Learned estimates of DFT results for possibly hypothetical materials

Sc3NiAlS7 (P6_3, no. 173), V_Ni migration, ion charge: 2, path: the easiest | ML-r²SCAN on a learned potential's paths | migration barrier 1.0 eV
Mn2RuAl (F-43m, no. 216), V_Ru migration, path: the easiest | ML-r²SCAN on a learned potential's paths | migration barrier 2.3 eV
CuScS2 (P-4m2, no. 115), V_Cu migration, ion charge: 1, path: the easiest | ML-r²SCAN on a learned potential's paths | migration barrier 0.8 eV
Lu7As3Se6 (P-31m, no. 162), V_As migration, ion charge: 2, path: the easiest | ML-HSE06 on a learned potential's paths | migration barrier 2.5 eV
Zr3Si6GaB2 (R-3m, no. 166), V_Si migration, path: the easiest | ML-r²SCAN on a learned potential's paths | migration barrier 0.7 eV
Ge6SiO8 (P6_3mc, no. 186), V_O migration, ion charge: -2, path: the easiest | ML-r²SCAN on a learned potential's paths | migration barrier 0.8 eV
Ba3U4O12 (C2/m), U migration by the vacancy mechanism, charge: 1, path: the easiest | ML-r²SCAN+U on a learned potential's paths | migration barrier 3.1 eV
PdO2 (P42/mnm), O migration by the vacancy mechanism, charge: -2, path: the easiest | ML-r²SCAN on a learned potential's paths | migration barrier 1.7 eV
chalcopyrite silver aluminum ditelluride, V_Ag migration, ion charge: 1, path: the easiest | ML-r²SCAN on a learned potential's paths | migration barrier 0.5 eV
cadmium germanium diphosphide (I-42d, no. 122), V_Cd migration, ion charge: 2, path: the easiest | ML-HSE06 on a learned potential's paths | migration barrier 0.9 eV
calcium difluoride (I4_1/amd, no. 141), V_F migration, ion charge: -1, path: the easiest | ML-HSE06 on a learned potential's paths | migration barrier 0.1 eV
SmCdTl (P63/mmc), Sm migration by the vacancy mechanism, path: the easiest | ML-r²SCAN on a learned potential's paths | migration barrier 1.7 eV